# Values estimated by a neural network for real and hypothetical materials

With ML-r2SCAN+rVV10, we obtain for TiFe15P64 [C2] a bulk modulus of 151 GPa. Calculations on Mo₂₄PdSn₇ [Pm] with ML-r²SCAN yield an estimated band gap of 0.00 eV. Calculations on Nb₂O₇Sn₂ [P1̄] with ML-r2SCAN and r2SCAN+rVV10 yield a static dielectric constant of 37.1. With ML-r²SCAN, we obtain for Na₂O₁₃Ti₆ [C2/m] a mean lattice thermal conductivity with one isotope of each element at 300 K by the Boltzmann equation in r2SCAN of 2.09 W/(m K). Calculations on amorphous Sb43S21Se36 with ML-r2SCAN+rVV10 (remark: a learned potential made the glass) yield a density of 4.90 g/cm³. With ML-r2SCAN+rVV10, we obtain for ScSe₂Tl [R3̄m] (temp. 300 K) an isotopically pure lattice thermal conductivity of 1.73 W/(m K). With ML-r2SCAN+rVV10 on a learned potential's paths, we obtain for Zn migration by the interstitial mechanism in ZnAlGeAs3 [Cm] (charge: 3, path: the easiest) a migration barrier of 0.42 eV. Calculations on hexagonal MoS₂ (0001) with a KErS₂ (101̄4) overlayer with ML-r2SCAN+rVV10 with HSE06 band edges (remark: 4f levels left out) yield a valence offset (film less substrate) of 0.17 eV.